Estimated by a model fitted to DFT

| crystal | theory | remark | work of separation [J/m²] |
|---|---|---|---|
| α-cristobalite-structured SiO₂ (101) with a Ta (110) overlayer | surrogate r2SCAN+rVV10 | this method failed a lab check: a work of adhesion's change between two substrates | 0.9 |
| As₂Te₃ (100) (C2/m) with a WP₂ (010) (Cmc2₁) overlayer | surrogate r2SCAN+rVV10 | this method failed a lab check: work of separation | 0.4 |
| Hf₃Si₂ (110) (P4/mbm) with a TiSb₂ (110) (I4/mcm) overlayer | surrogate r2SCAN+rVV10 | - | 3 |
| Ir (110) (Fm3̄m) with a LaMg (110) (Pm3̄m) overlayer | surrogate r2SCAN+rVV10 | - | 4.6 |